Values estimated by a neural network for real and hypothetical materials.

When Sc4 Se4 Sr1 Te4 (space group P6_3mc) is calculated with ML-r2SCAN, the plasma energy is 1.94 eV. We ran ML-r2SCAN on amorphous SiO2/HfO2 with an oxide layer of 50% Ce and 50% Gd, at 3.6×10¹⁴ cations/cm² (remark: a learned potential made the glass; this method failed a lab check; the HfO2 is largely crystalline) and found that its threshold voltage shift is -0.475 V. When Ge2 O6 Zr1 (space group P-31m) (temperature: 300) is calculated with ML-r2SCAN, the isotopically pure average lattice thermal conductivity at 300 K (r2SCAN, BTE) is 17.9 W/m·K. We ran ML-r2SCAN on AgTcF5 (space group C2/c) (at 300 K) and found that its lattice thermal conductivity without isotope scattering is 0.95 W/m·K. When the In0.125Al0.6875Ga0.1875N–AlGaN (Al content 6.25%) heterointerface grown on GaN(0001) is calculated with ML-HSE06+SOC (remark: this method failed a lab check), the band offset CBM(Al0.0625Ga0.9375N) − CBM(In0.125Al0.6875Ga0.1875N) is -0.33 eV. We ran ML-HSE06+SOC on the In0.25Al0.375Ga0.375As–CdSe heterointerface grown on GaSb(110) (remark: this method failed a lab check) and found that its band offset VBM(In0.25Al0.375Ga0.375As) − VBM(CdSe) is 0.86 eV. When a (10-14)-oriented surface of Ce1 Sc5 Se4 (space group R-3m) is calculated with ML-r²SCAN+rVV10, the surface energy σ is 0.93 J/m^2. We ran ML-r²SCAN+rVV10 on Nb1 Ta2 W1 (space group Fm-3m) and found that its estimated band gap is 0.00 eV. We ran ML-r2SCAN on Cd3 N4 W1 (space group P-3m1) and found that its rigidity modulus is 32.0 GPa. When Fm-3m NdSe (100)/P6_3/mmc InSe (0001) is calculated with ML-r²SCAN+rVV10 with HSE06 band edges (remark: this method failed a lab check; 4f levels left out), the n-SBH is 0.04 eV. When TaNb3In2B2 (space group P3m1) is calculated with ML-r2SCAN, the rigidity modulus is 101 GPa. We ran ML-r²SCAN+rVV10 on amorphous Si40Hf33Ti27 oxide (remark: a learned potential made the glass) and found that its Young modulus is 93 GPa. When 35.5GeO2·17.1La2O3·32.9TiO2·14.5Ta2O5 glass is calculated with ML-r²SCAN+rVV10 (remark: a learned potential made the glass), the mass per unit volume is 5.70 g/cm³. When C13H18N2O5 (space group P2_1) is calculated with ML-r²SCAN+rVV10, the effective mass of holes is 11.0 m₀. We ran ML-r2SCAN on YRu3Si7 (space group P4/m) and found that its plasma energy is 2.11 eV. We ran ML-r²SCAN+rVV10 on 22Y2O3·41.5HfO2·36.6ZrO2 glass (remark: a learned potential made the glass) and found that its Young modulus is 133 GPa. When anatase-structured TiO2 (101) with a Hf (0001) overlayer is calculated with ML-r²SCAN+rVV10 with HSE06 band edges, the n-SBH is 0.01 eV. When amorphous Si52Ca23Zr19Y6 oxynitride with 17% N is calculated with ML-r2SCAN (remark: a learned potential made the glass), the ε_s is 10.8. We ran ML-r2SCAN on an isolated Ga impurity in α-Cr and found that its solution energy referenced to the solute's elemental chemical potential is -0.15 eV. When P2/c Lu2WO6(100) on I-42d AgInS2(101) is calculated with ML-r²SCAN+rVV10 with HSE06 band edges, the band offset VBM(Lu2WO6) − VBM(AgInS2) is -2.37 eV. We ran ML-r2SCAN on La3S4 on a Si (111) substrate, with interfacial Cl and found that its specific interfacial energy is 0.12 J/m^2. We ran ML-r²SCAN+U on Ca1 Co1 F12 Sr3 Ti1 (space group Cmcm) and found that its estimated band gap is 1.89 eV. When a (120)-oriented surface of As1 In1 Mg2 N4 (space group Pmn2_1) is calculated with ML-r2SCAN, the valence band maximum below the vacuum level is 4.67 eV. We ran ML-r2SCAN on Cu1 Hf6 Sb2 (space group P-62m) and found that its rigidity modulus is 75 GPa.